Estimated by a model fitted to DFT

With estimated HSE, we obtain for lithium in an interstitial position next to a phosphorus-on-oxygen substitution in quartz (SiO₂) (space group P3₂21, #154) a binding energy E_b for P_{O}•• + Liᵢ• ⇌ (P_{O}-Liᵢ)••• (positive means attraction) of -1.04 eV.

With ML-predicted HSE, we obtain for lithium in an interstitial position next to copper in an interstitial position in monoclinic HfO₂ (space group P2₁/c, #14) a binding energy E_b for Fermi energy at mid-gap (positive means attraction) of 0.01 eV.